## YIr on CdZnTe2(001)
ML-r2SCAN results
interfacial energy: -0.3 J/m²

## ZrH on GaP(001)
ML-r2SCAN results
interfacial energy: -0.7 J/m²

## gallium arsenide (110)/palladium monosilicide interface
ML-r2SCAN results
interfacial energy: 0.8 J/m²

## Ag3Sb on AlGaAs2(110)
ML-r2SCAN results
interfacial energy: 0.7 J/m²

## gallium antimonide (110)/AuGa2 interface
ML-r2SCAN results
interfacial energy: 0.6 J/m²

## Hf5Si3 on CdSe(10-10)
ML-r2SCAN results
interfacial energy: 0.0 J/m²

## cadmium selenide (10-10)/gold interface
ML-r2SCAN results
interfacial energy: 0.7 J/m²

## indium phosphide (110)/strontium interface
ML-r2SCAN results
interfacial energy: -2.5 J/m²

## gallium phosphide (100)/PdGa5 interface
ML-r2SCAN results
interfacial energy: 0.7 J/m²

## ScGe on diamond(110)
ML-r2SCAN results
interfacial energy: 3.3 J/m²

## zinc oxide (0001)/LaZn interface
ML-r2SCAN results
interfacial energy: -3.7 J/m²

## 3C-SiC(100)/dizirconium silicide interface
ML-r2SCAN results
interfacial energy: 2.0 J/m²

## Cr3Ga on Si(111)
ML-r2SCAN results
interfacial energy: 0.9 J/m²

## AlGaN2(0001)/ScGa3 interface
ML-r2SCAN results
interfacial energy: 0.5 J/m²

## InAlAs2(001)/Nb3Sb interface
ML-r2SCAN results
interfacial energy: 0.7 J/m²

## Ga on F-terminated diamond(001)
ML-r2SCAN results
interfacial energy: -3.4 J/m²